Properties predicted by machine learning (not simulated directly)

## trigonal Ag2LiNaCsPo2At in No. 143
ML-r2SCAN+rVV10 results
shear modulus G: 9.8 GPa

## amorphous Ge35Se51Te14
ML-r2SCAN+rVV10 results
remark: a learned potential made the glass
formation energy: -0.14 eV atom⁻¹

## rhombohedral Zr2B2C in No. 166
ML-PBEsol results
intrinsic resistivity at 300 K: 6.9 μΩ·cm

## rhombohedral ZnGeO3(0001)/orthorhombic K2Se3(110)
ML-r2SCAN+rVV10 with HSE06 band edges results
Ev(ZnGeO3) - Ev(K2Se3): -2.12 eV

## (111) cubic AuMo3N surface in No. 221
ML-r2SCAN results
work function Φ: 5.00 eV

## CoMoSeO6 in P21
ML-r2SCAN+U results
formation enthalpy: -1.43 eV atom⁻¹

## rhombohedral PbNi2Co6 in No. 155
ML-r2SCAN results
unscreened plasma frequency: 4.41 eV

## CdMgS (6.25% Cd)/SiGe (56.25% Ge) interface, coherently strained to (001)-oriented Si
ML-HSE06 + spin-orbit coupling results
remark: this method failed a lab check
Ev(Cd0.0625Mg0.9375S) - Ev(Si0.4375Ge0.5625): -2.32 eV

## Zr21ScCo3Sb6P4 in P1
ML-r2SCAN results
intrinsic resistivity at 300 K: 124 μΩ·cm

## Nb(110) on Bi2O3(010) (bismite structure)
ML-r2SCAN+rVV10 results
remark: this method failed a lab check
work of separation W_sep: 2.75 J/m²

## Dy5Mo(BO3)6 in P-1
ML-r2SCAN results
shear modulus G: 64 GPa

## Ga2AsP(001)/Mo3P interface
ML-r2SCAN results
interfacial energy: 1.11 J/m²

## monoclinic ZrMo2O8(11-1)/cubic Ge(100)
ML-r2SCAN+rVV10 with HSE06 band edges results
Ev(ZrMo2O8) - Ev(Ge): -4.00 eV

## Pd impurity in Ta at T = 400 K
ML-r2SCAN results
free energy change per solute atom on segregation from the bulk to grain boundaries: -0.57 eV

## tetragonal antimony trichloride difluoride in No. 79
ML-r2SCAN+rVV10 results
shear modulus G: 6.6 GPa

## orthorhombic Sn5Rh3Li in No. 57
ML-r2SCAN results
unscreened plasma frequency: 2.97 eV

## orthorhombic PdY2Ge6 in No. 38
ML-r2SCAN results
unscreened plasma frequency: 4.17 eV

## Ga(010)–1L GeS interface
ML-r2SCAN+rVV10 with HSE06 band edges results
remark: this method failed a lab check
Schottky barrier to the conduction band: 1.03 eV

## tetragonal Pd2Pt in No. 139
ML-r2SCAN results
estimated energy gap: 0.00 eV

## amorphous Ta60Zr36La4 oxide
ML-r2SCAN with HSE06's shift results
remark: a learned potential made the glass; this method failed a lab check
estimated Tauc optical gap: 4.78 eV

## SnSe in Pnma, Sb on Sn's site
ML-r2SCAN+rVV10 with HSE06 band edges results
remark: further charges may be stable
trap level Et − Ev (0/-): 0.98 eV

## (100) monoclinic Ga2O6Mo surface in No. 14
ML-r2SCAN results
VBM depth below vacuum: 8.24 eV

## triclinic Cu8FeZn9La2 in No. 1
ML-r2SCAN results
bulk modulus B0: 100 GPa

## tetragonal SnZn2GeP4 in No. 82, temperature: 300
ML-r2SCAN results
isotopically pure average lattice thermal conductivity at 300 K (r2SCAN, BTE): 38 W/(m·K)